Estimates for ideal, clean interfaces

formula	functional	remark	result
Pm-3m TbZn(110) on P-3m1 Cs2PtC2(11-20)	ML-estimated r2SCAN+rVV10	this method failed a lab check: work of separation	work of interfacial separation 1.22 J/m2
RuAl(110)/VN(110) interface	ML-estimated r2SCAN+rVV10	this method has passed no lab check, and failed one on pairs that react	work of separation (WoS) 3.69 J/m2
Pm-3m RuAl(111) on I4/m Ti5Te4(110)	ML-estimated r2SCAN+rVV10	-	work of interfacial separation 2.91 J/m2
Pnma Ir3Si4(100) on P4mm BaTiO3(100)	ML-estimated r2SCAN+rVV10	this method failed a lab check: work of separation	work of interfacial separation 2.01 J/m2
cubic BaNbO₃(100) deposited on tetragonal Ca₄As₂O(001)	ML-estimated r2SCAN+rVV10	this method failed a lab check: work of separation	work of interfacial separation 1.11 J/m2
fcc Cu(100) deposited on rhombohedral BaNiF₆(101̄0)	ML-estimated r2SCAN+rVV10	this method failed a lab check: work of separation	work of interfacial separation 1.4 J/m2
WC-type MoP(101̄1) deposited on monoclinic In₂Ge₂O₇(111)	ML-estimated r2SCAN+rVV10	this method failed a lab check: work of separation	work of interfacial separation 2.08 J/m2
bcc Nb(100) deposited on orthorhombic ZrSi(010)	ML-estimated r2SCAN+rVV10	-	work of interfacial separation 3.51 J/m2
tetragonal Ba₂Nb₅O₉(001) deposited on C15 HfMo₂(110)	ML-estimated r2SCAN+rVV10	-	work of interfacial separation 2.69 J/m2
cubic GeTe(100) deposited on tetragonal Ca₄Sb₂O(001)	ML-estimated r2SCAN+rVV10	-	work of interfacial separation 0.69 J/m2
hcp Tl(0001) deposited on orthorhombic Ti₃B₄(001)	ML-estimated r2SCAN+rVV10	-	work of interfacial separation 1.86 J/m2
fcc Cu(100) deposited on hexagonal Nb₅N₆(101̄0)	ML-estimated r2SCAN+rVV10	-	work of interfacial separation 3.37 J/m2
hexagonal SrPd₅(101̄0) deposited on orthorhombic PdGe(111)	ML-estimated r2SCAN+rVV10	-	work of interfacial separation 3.49 J/m2
cubic HoTl(110) deposited on tetragonal SnO(001)	ML-estimated r2SCAN+rVV10	this method failed a lab check: work of separation	work of interfacial separation 0.91 J/m2
Sr(111) on ZrO2(001) (tetragonal zirconia structure)	ML-estimated r2SCAN+rVV10	this method failed a lab check: a work of adhesion's change between two substrates	work of separation (WoS) 1.38 J/m2
cubic FeRh(110) deposited on cubic LaSb(100)	ML-estimated r2SCAN+rVV10	-	work of interfacial separation 1.97 J/m2
tetragonal Ta₄N₅(100) deposited on hexagonal TiSe(101̄0)	ML-estimated r2SCAN+rVV10	-	work of interfacial separation 1.82 J/m2
Fm-3m Co2MnGa(110) on Fd-3m C(110)	ML-estimated r2SCAN+rVV10	this method failed a lab check: work of separation	work of interfacial separation 4.41 J/m2
rhombohedral Y₂C(0001) deposited on cubic LaRh₂(111)	ML-estimated r2SCAN+rVV10	-	work of interfacial separation 2 J/m2
Sr(111)/YPO₄(100) interface	ML-estimated r2SCAN+rVV10	this method failed a lab check: a work of adhesion's change between two substrates	work of separation (WoS) 0.98 J/m2
P63/m Nb3S4(10-10) on Fm-3m NbN(100)	ML-estimated r2SCAN+rVV10	-	work of interfacial separation 1.8 J/m2
cubic Co₂MnSi(110) deposited on CsCl-type PrCd(100)	ML-estimated r2SCAN+rVV10	-	work of interfacial separation 3.2 J/m2
P63/mmc GaSe(0001) on R-3m Sb2Te2Se(0001)	ML-estimated r2SCAN+rVV10	-	work of interfacial separation 0.22 J/m2
tetragonal FePt(001) deposited on rhombohedral Ni₃Se₂(101̄1)	ML-estimated r2SCAN+rVV10	-	work of interfacial separation 2.74 J/m2
orthorhombic Cu₂SnTe₃(010) deposited on tetragonal Ba₂PbO₄(001)	ML-estimated r2SCAN+rVV10	this method failed a lab check: work of separation	work of interfacial separation 0.62 J/m2
Ca(111)/Pd₂Si(101̄1) interface	ML-estimated r2SCAN+rVV10	this method has passed no lab check, and failed one on pairs that react	work of separation (WoS) 2.57 J/m2
hcp Tl(0001) deposited on fcc Pb(100)	ML-estimated r2SCAN+rVV10	-	work of interfacial separation 0.85 J/m2
tetragonal TaMoN(001) deposited on tetragonal CuGaS₂(103)	ML-estimated r2SCAN+rVV10	this method failed a lab check: work of separation	work of interfacial separation 1.36 J/m2
rhombohedral LaCuO₃(112̄0) deposited on rhombohedral SrCN₂(011̄2)	ML-estimated r2SCAN+rVV10	this method failed a lab check: work of separation	work of interfacial separation 1.06 J/m2
CsCl-type ThTe(110) deposited on cubic Pd₃Sn(111)	ML-estimated r2SCAN+rVV10	-	work of interfacial separation 2.35 J/m2
bcc Nb(111) deposited on rhombohedral Bi₂Se₃(0001)	ML-estimated r2SCAN+rVV10	this method failed a lab check: work of separation	work of interfacial separation 2.94 J/m2
hexagonal Sc₅Ge₃(0001) deposited on hexagonal BaAgP(0001)	ML-estimated r2SCAN+rVV10	this method failed a lab check: work of separation	work of interfacial separation 1.64 J/m2